Machine-learning estimates, not calculations

ML-r2SCAN+rVV10 gives a TiAl(001) (P4/mmm)/AgAlSe2(110) (I-42d) stack (remark: this method failed a lab check: work of separation) a W_sep of 2.75 J m-2.

ML-r2SCAN+rVV10 gives a TaIr3(100) (Pm-3m)/LaCuOSe(102) (P4/nmm) stack (remark: this method failed a lab check: work of separation) a W_sep of 2.52 J m-2.

ML-r2SCAN+rVV10 gives P63/mmc Cd(10-11) on I4/mcm W5Si3(100) a W_sep of 2.11 J m-2.

ML-r2SCAN+rVV10 predicts that P42/n Zr3Si(100) on Cm InGa3N4(010) [wurtzite (11-20)] (remark: this method failed a lab check: work of separation) has a W_sep of 3.51 J m-2.

ML-r2SCAN+rVV10 gives a LaRh2(111) (Fd-3m)/Ar(111) (Fm-3m) stack (remark: this method failed a lab check: work of separation) a W_sep of 0.12 J m-2.

ML-r2SCAN+rVV10 predicts that a Ti2O3(11-20) (R-3c)/GeO2(100) (P42/mnm) stack (remark: this method failed a lab check: work of separation) has a W_sep of 2.99 J m-2.

ML-r2SCAN+rVV10 predicts that a PdAs2(110) (Pa-3)/Ta6S(100) (C2/c) stack has a W_sep of 2.84 J m-2.

ML-r2SCAN+rVV10 predicts that a CoGa3(001) (P42/mnm)/ScPt3(100) (Pm-3m) stack has a W_sep of 4.15 J m-2.

ML-r2SCAN+rVV10 predicts that Cmcm Pd3Te2(021) on Fm-3m CaF2(111) (remark: this method failed a lab check: work of separation) has a W_sep of 0.39 J m-2.

ML-r2SCAN+rVV10 gives a C(0001) (P63/mmc)/Ta3B2(110) (P4/mbm) stack a W_sep of 1.52 J m-2.

ML-r2SCAN+rVV10 gives a W(110) (Im-3m)/BaH2(100) (Pnma) stack (remark: this method failed a lab check: work of separation) a W_sep of 2.01 J m-2.

ML-r2SCAN+rVV10 predicts that Pna21 BeSiN2(010) on Pm-3m CsCl(110) has a W_sep of 0.51 J m-2.

ML-r2SCAN+rVV10 predicts that a Ru(0001) (P63/mmc)/SrCl2(111) (Fm-3m) stack (remark: this method failed a lab check: work of separation) has a W_sep of 0.62 J m-2.

ML-r2SCAN+rVV10 predicts that a Ti(0001) (P63/mmc)/BaPd(111) (Cmcm) stack has a W_sep of 2.51 J m-2.

ML-r2SCAN+rVV10 predicts that a Cu(111) (Fm-3m)/Ba2ZrO4(001) (I4/mmm) stack (remark: this method failed a lab check: work of separation) has a W_sep of 0.87 J m-2.

ML-r2SCAN+rVV10 gives Fm-3m Ag(111) on Pmmn Ag3Sn(001) a W_sep of 1.98 J m-2.

ML-r2SCAN+rVV10 gives P213 PdGa(100) on I4/mcm Ni2B(110) a W_sep of 3.45 J m-2.

ML-r2SCAN+rVV10 predicts that a MgCu2(100) (Fd-3m)/TiS3(001) (P21/m) stack (remark: this method failed a lab check: work of separation) has a W_sep of 1.21 J m-2.

ML-r2SCAN+rVV10 gives a TaRu(101) (P4/mmm)/Pd4S(100) (P-421c) stack a W_sep of 4.61 J m-2.

ML-r2SCAN+rVV10 gives I4/mmm In(001) on P63/mmc BaAgP(0001) (remark: this method failed a lab check: work of separation) a W_sep of 0.93 J m-2.

ML-r2SCAN+rVV10 predicts that a WB(112) (I41/amd)/Ir2P(100) (Fm-3m) stack has a W_sep of 5.38 J m-2.

ML-r2SCAN+rVV10 gives a Sr4As2O(001) (I4/mmm)/RuGe(100) (P213) stack a W_sep of 2.02 J m-2.

ML-r2SCAN+rVV10 predicts that a BaCu2S2(100) (Pnma)/CaS(100) (Fm-3m) stack has a W_sep of 1.07 J m-2.

ML-r2SCAN+rVV10 gives Pm-3m Cu3Au(100) on Fd-3m YIr2(110) a W_sep of 3.58 J m-2.

ML-r2SCAN+rVV10 gives a SiS2(010) (Ibam)/Cs2TeBr6(111) (Fm-3m) stack a W_sep of 0.16 J m-2.

ML-r2SCAN+rVV10 gives Fd-3m LiZn(111) on Pm-3m HoHg(110) a W_sep of 1.57 J m-2.

ML-r2SCAN+rVV10 predicts that P6/mmm YCu5(10-10) on Pm-3m NiAl(110) has a W_sep of 2.84 J m-2.

ML-r2SCAN+rVV10 gives Fm-3m CeO2(110) on Ibam SiS2(110) a W_sep of 0.29 J m-2.

ML-r2SCAN+rVV10 gives a Mo5Si3(110) (I4/mcm)/LiTl(110) (Pm-3m) stack a W_sep of 2.14 J m-2.

ML-r2SCAN+rVV10 predicts that a ZrB2(10-11) (P6/mmm)/ZrCoBi(110) (F-43m) stack (remark: this method failed a lab check: work of separation) has a W_sep of 2.86 J m-2.

ML-r2SCAN+rVV10 gives SrMoO4(112) covered by Co(0001) (remark: this method failed a lab check: a work of adhesion's change between two substrates) a W_sep of 0.8 J m-2.

ML-r2SCAN+rVV10 predicts that a Ru(0001) (P63/mmc)/AlTaO4(010) (Pbcn) stack (remark: this method failed a lab check: work of separation) has a W_sep of 1.58 J m-2.